Machine-learning estimates, not calculations

At the ML-HSE06 level, Be occupying one Cu site directly beside substitutional Hf on the Cu site in cuprite Cu2O shows a binding energy evaluated at the valence band's top of -0.23 eV.
According to ML-predicted HSE06, Y substituting for Ti as a nearest neighbour of the Ga-on-Ti substitution in anatase TiO2 has a binding energy (attraction positive) for Ga_Ti(-1) + Y_Ti(+1) → Ga_Ti–Y_Ti(0) of 0.57 eV.
At the ML-estimated r2SCAN level, Zn(i)(+1) in orthorhombic Si2N2O shows a rate-limiting migration barrier of 0.42 eV.
According to surrogate HSE06, interstitial Na beside a Ti_Sc substitution in cubic Sc2O3 has an association energy for Ti_Sc(0) + Na_i(+1) → Ti_Sc–Na_i(+1) of 0.27 eV.
According to ML-estimated HSE06, a Ta_Ga substitution paired with an extra, interstitial chromium atom in hexagonal GaN (remark: shallow levels aren't counted) has a charge transition level (+3/+2) below the conduction band minimum of 1.83 eV.
At the ML-HSE06 level, an extra, interstitial Mn atom beside substitutional C on the Ge sublattice in diamond-cubic Ge shows a stabilization energy of the pair in C_Ge(0) + Mn_i(+2) → C_Ge–Mn_i(+2) of 0.12 eV.
According to surrogate HSE06, a Ta_Hf substitution beside S substituting for O in polar orthorhombic HfO2 (Pca21) has a defect-pair binding energy for S_O(+2) + Ta_Hf(+1) → S_O–Ta_Hf(+3) of -0.09 eV.
At the estimated HSE06 level, the In_Zr-V_O pair in zircon (ZrSiO4) shows a neutral complex dissociation energy of 3.41 eV.
According to estimated r2SCAN, Si_i in charge state +4 in zinc-blende ZnSe has a kinetic barrier to long-range diffusion of 1.72 eV.
At the ML-predicted HSE06 level, the 1NN complex of one Ta atom in place of a host Ga atom with the Sn-on-Ga substitution in zinc-blende GaAs shows a binding energy of the pair in charge state +2 of -0.23 eV.
According to ML-predicted HSE06, a nearest-neighbor pair of Zr replacing an In atom and a La atom occupying an In site in bixbyite In2O3 has a binding energy for all-neutral constituents of 0.12 eV.
According to surrogate HSE06, one S atom in place of a host O atom immediately neighbouring the Ge-on-Al substitution in corundum (Al2O3) has an energy released by the reaction Ge_Al(+1) + S_O(0) → Ge_Al–S_O(+1) of 0.55 eV.
At the estimated HSE06 level, a nearest-neighbor pair of tungsten in place of one indium atom and tungsten replacing an indium atom in zinc-blende InP (remark: shallow levels aren't counted) shows a transition level above valence band (+4/+3) of 0.18 eV.
According to ML-estimated HSE06, a complex of a Ga atom occupying a N site and a K interstitial in wurtzite AlN (P63mc) (remark: shallow levels aren't counted) has a transition level below conduction band (+5/+4) of 5.16 eV.
At the surrogate HSE06 level, one Sb atom in place of a host Ge atom directly beside Fe at an interstitial site in rutile GeO2 shows a binding energy for E_F pinned at the valence band's top of -1.37 eV.
According to ML-estimated HSE06, interstitial Co directly beside the Te_Si substitutional defect in silicon has a complex binding energy, Te_Si(+2) + Co_i(+1) → Te_Si–Co_i(+3) of -0.83 eV.